Estimates for ideal, clean interfaces

estimated r2SCAN+rVV10 predicts that Pm-3n Mo<sub>3</sub>Si(110)/P4/nmm LaCuOSe(100) (remark: this method failed a lab check: work of separation) has a work of separation of 2.3 J/m².
estimated r2SCAN+rVV10 predicts that Pm-3m RuAl(110)/R-3c AlF<sub>3</sub>(01-12) (remark: this method failed a lab check: work of separation) has a work of separation of 0.44 J/m².
estimated r2SCAN+rVV10 gives P-31m Ta<sub>2</sub>N(0001)/Fm-3m NdTe(100) a work of separation of 2.42 J/m².
estimated r2SCAN+rVV10 gives Fd-3m LaPt<sub>2</sub>(110)/Fm-3m HoS(100) a work of separation of 1.96 J/m².
estimated r2SCAN+rVV10 gives P2<sub>1</sub>/m ZrTe<sub>3</sub>(001)/Pm-3m MgAg(110) a work of separation of 0.87 J/m².
estimated r2SCAN+rVV10 predicts that P6222 NbSi2(0001) on Fd-3m MgCu2(111) has a work of separation of 4.17 J/m².
estimated r2SCAN+rVV10 predicts that Fd-3m Si(110)/P-4m2 AlInP<sub>2</sub>(100) [zincblende (110)] has a work of separation of 2.54 J/m².
estimated r2SCAN+rVV10 predicts that Fm-3m HfC(100) on I4/mmm MoSi2(001) has a work of separation of 4.1 J/m².
estimated r2SCAN+rVV10 gives F-43m ZnSe(110)/Pm-3m UO<sub>3</sub>(100) a work of separation of 0.74 J/m².
estimated r2SCAN+rVV10 gives the W(110)/Al-terminated AlB<sub>2</sub>(0001) interface (remark: this method has passed no lab check, and failed one on pairs that react) a work of separation of 4.87 J/m².
estimated r2SCAN+rVV10 predicts that the Fe(110)/Mo-terminated MoB<sub>2</sub>(0001) interface (remark: this method has passed no lab check, and failed one on pairs that react) has a work of separation of 5.14 J/m².
estimated r2SCAN+rVV10 predicts that the Sn(100)/SrF<sub>2</sub>(110) interface (remark: this method failed a lab check: a work of adhesion's change between two substrates) has a work of separation of 0.32 J/m².
estimated r2SCAN+rVV10 gives P4/nmm SrHCl(001) on Fm-3m TbN(100) a work of separation of 0.3 J/m².
estimated r2SCAN+rVV10 gives P6<sub>3</sub>/mmc Zr(0001)/I4/mcm Ta<sub>2</sub>Si(211) a work of separation of 4.09 J/m².
estimated r2SCAN+rVV10 gives the NiAl(110)/IrO<sub>2</sub>(100) interface (remark: this method has passed no lab check, and failed one on pairs that react) a work of separation of 3.32 J/m².
estimated r2SCAN+rVV10 gives Fm-3m YH2(110) on Immm Rb2PtS2(013) (remark: this method failed a lab check: work of separation) a work of separation of 1 J/m².
estimated r2SCAN+rVV10 predicts that I4/mmm Ca<sub>2</sub>ZnN<sub>2</sub>(110)/P4bm Ba<sub>2</sub>TiSi<sub>2</sub>O<sub>8</sub>(110) has a work of separation of 1.76 J/m².
estimated r2SCAN+rVV10 gives P4/mmm TaRu(110)/Pbcn V<sub>2</sub>C(010) a work of separation of 5.11 J/m².
estimated r2SCAN+rVV10 gives Fm-3m ThP(100) on Cmcm YGe3(021) a work of separation of 1.29 J/m².
estimated r2SCAN+rVV10 predicts that Fm-3m Pb(111)/Fd-3m LuIr<sub>2</sub>(110) has a work of separation of 2.64 J/m².
estimated r2SCAN+rVV10 predicts that I-4 Ni<sub>3</sub>P(110)/Pm-3m ErMg(110) has a work of separation of 3.2 J/m².
estimated r2SCAN+rVV10 gives P6/mmm YSi<sub>2</sub>(10-11)/R-3m RbLuS<sub>2</sub>(0001) (remark: this method failed a lab check: work of separation) a work of separation of 0.27 J/m².
estimated r2SCAN+rVV10 gives P-31c Ti<sub>3</sub>O(0001)/Cmcm Hf<sub>3</sub>AlN(010) a work of separation of 4.03 J/m².
estimated r2SCAN+rVV10 predicts that I4<sub>1</sub>/amd Sn(110)/I4/mmm Bi<sub>2</sub>O<sub>2</sub>Te(112) (remark: this method failed a lab check: work of separation) has a work of separation of 0.61 J/m².
estimated r2SCAN+rVV10 predicts that V(110) on Ti-ended CaTiO3(010) (orthorhombic perovskite structure) (remark: this method failed a lab check: a work of adhesion's change between two substrates) has a work of separation of 2.82 J/m².
estimated r2SCAN+rVV10 predicts that I4/m Ba<sub>2</sub>CaWO<sub>6</sub>(001)/R-3m CuRhO<sub>2</sub>(01-12) has a work of separation of 1.88 J/m².
estimated r2SCAN+rVV10 predicts that the La(001)/β-gallia-type Ga<sub>2</sub>O<sub>3</sub>(100) interface (remark: this method failed a lab check: a work of adhesion's change between two substrates) has a work of separation of 1.61 J/m².
estimated r2SCAN+rVV10 predicts that I4/mmm NbGa<sub>3</sub>(112)/F-43m GaN(110) (remark: this method failed a lab check: work of separation) has a work of separation of 2 J/m².
estimated r2SCAN+rVV10 gives I4/mmm In(001)/P-6m2 MoC(10-10) a work of separation of 1.89 J/m².
estimated r2SCAN+rVV10 gives Pm-3m NbRh<sub>3</sub>(110)/Pm-3m YMg(100) a work of separation of 4.47 J/m².
estimated r2SCAN+rVV10 predicts that Al(100) on top of K₂PtCl₆(100) (remark: this method failed a lab check: work of separation) has a work of separation of 0.28 J/m².
estimated r2SCAN+rVV10 predicts that I4/mcm Zr<sub>2</sub>Si(001)/I4<sub>1</sub>/a HfGeO<sub>4</sub>(001) (remark: this method failed a lab check: work of separation) has a work of separation of 3.23 J/m².